Machine-learning estimates, not calculations

ML-estimated r2SCAN+rVV10 run on F-43m BN(110) on R-3 Ba2BiSbO6(11-20) finished: W_sep = 1.6 J m⁻²
ML-estimated r2SCAN+rVV10 run on film of Ni₃Si(100) on BaHCl(001) (remark: this method failed a lab check: work of separation) finished: W_sep = 0.82 J m⁻²
ML-estimated r2SCAN+rVV10 run on film of Th(100) on RbBr(100) (remark: this method failed a lab check: work of separation) finished: W_sep = 0.41 J m⁻²
ML-estimated r2SCAN+rVV10 run on film of Ge₂As₂Te₅(0001) on hexagonal MoS₂(0001) finished: W_sep = 0.3 J m⁻²
ML-estimated r2SCAN+rVV10 run on film of HfN(100) on NbSi₂(10-10) finished: W_sep = 2.72 J m⁻²
ML-estimated r2SCAN+rVV10 run on film of Mo₂C(010) on TbMg(110) finished: W_sep = 3.27 J m⁻²
ML-estimated r2SCAN+rVV10 run on film of Cu(001) on NiGe(111) (MnP structure) (remark: this method has passed no lab check, and failed one on pairs that react) finished: W_sep = 2.71 J m⁻²
ML-estimated r2SCAN+rVV10 run on film of TaTe₂(20-1) on Pt(111) finished: W_sep = 1.6 J m⁻²
ML-estimated r2SCAN+rVV10 run on film of HfN(100) on LaCuO₂(01-12) (remark: this method failed a lab check: work of separation) finished: W_sep = 1.49 J m⁻²
ML-estimated r2SCAN+rVV10 run on film of TaS₂(0001) on Pt(100) finished: W_sep = 2.13 J m⁻²
ML-estimated r2SCAN+rVV10 run on F-43m TaRuSb(100) on I-43m Li3NbO4(100) finished: W_sep = 0.87 J m⁻²
ML-estimated r2SCAN+rVV10 run on film of Co(0001) on YB-terminated YB₂(11−21) (aluminium diboride structure) (remark: this method has passed no lab check, and failed one on pairs that react) finished: W_sep = 3.87 J m⁻²
ML-estimated r2SCAN+rVV10 run on film of PtGe(001) on NdRhO₃(001) (remark: this method failed a lab check: work of separation) finished: W_sep = 2.12 J m⁻²
ML-estimated r2SCAN+rVV10 run on Pm-3m NbRh3(110) on I4/mcm Co2B(101) finished: W_sep = 4.76 J m⁻²
ML-estimated r2SCAN+rVV10 run on film of Fe₃Si(100) on MoB(001) finished: W_sep = 5.14 J m⁻²
ML-estimated r2SCAN+rVV10 run on film of MgPSe₃(0001) on AlInN₂(010) [wurtzite (10-10)] finished: W_sep = 0.52 J m⁻²